About these data: all values are estimated by a machine-learned model of the named method and are neither calculated nor measured. Some random noise has been added.

The table lists the ML-predicted r²SCAN+rVV10 relaxed film-substrate work of separation for the rhodium (001)/baddeleyite-structured hafnium oxide (-111) interface after the addition of a sheet density of 2.3e14 fluorine atoms per cm² (remark: this method failed a lab check: a work of adhesion's change between two substrates) as 1.7 J/m2.
ML-predicted r2SCAN relaxed work of separation (cost per unit area of detaching the film, with the impurity on the more favourable face) for tin (100) in contact with Mo-terminated dimolybdenum boride (001) across an interface containing 2.2 atoms of carbon per square nanometre (remark: not checked against measurements): 2.2 J/m2.
Property: work of separation after relaxation; system: CuZn (110) on rock salt-structured tantalum nitride (001) with 10.4 aluminum atoms per square nanometre trapped beneath the film (remark: not checked against measurements); ML-predicted r2SCAN value: 1.9 J/m2.
Evaluating the impurity-modified work of separation for the indium (101)/N-terminated tungsten carbide-structured tantalum nitride (0001) junction incorporating 9.0 atoms/nm² of phosphorus (remark: this method has passed no lab check, and failed one on pairs that react) with ML-predicted r²SCAN+rVV10 gives 1.2 J/m2.
With the ML-predicted r²SCAN+rVV10 functional, the work of separation after relaxation for the indium (101)/strontium oxide (001) interface with chromium at 1/2 monolayer coverage (remark: this method failed a lab check: a work of adhesion's change between two substrates) works out to 0.9 J/m2.
The ML-predicted r2SCAN data give the separation energy per unit area (after relaxation, impurity kept on the side that minimizes the energy) for the interface between nickel monoaluminide (110) and molybdenum disilicide (001) containing nitrogen at a dose of 1.1e15 cm^-2 (remark: not checked against measurements) as 2.6 J/m2.
Going by ML-predicted r2SCAN, the relaxed work of separation for the AgMg (110)/iridium oxide (100) interface after the addition of an amount of sulfur equivalent to 0.42 ML (remark: not checked against measurements) should be 2.09 J/m2.
